Estimated by a model fitted to DFT

compound	space group	system	theory	remark	result
wurtzite GaN	P63mc	Hf on Ga's site next to interstitial N	estimated HSE06 hybrid DFT	shallow levels aren't counted	transition level below conduction band (+2/+1) 2.27 eV
alpha-quartz silicon(IV) oxide	-	Ge–Li defect pair (Ge_Si–Li_Si)	ML-estimated HSE06 hybrid DFT	shallow levels aren't counted	transition level below conduction band (-2/-3) 3.56 eV
m-hafnium(IV) oxide	-	Ta–Cu defect pair (Ta_Hf–Cu_i)	estimated HSE06 hybrid DFT	shallow levels aren't counted	transition level below conduction band (0/-1) 0.85 eV
monoclinic ordered Hf0.5Zr0.5O2	Pc, #7	C–N defect pair (C_O–N_i), long-range-ordered alloy	ML-predicted HSE06 hybrid DFT	shallow levels aren't counted	transition level below conduction band (+5/+3) 3.22 eV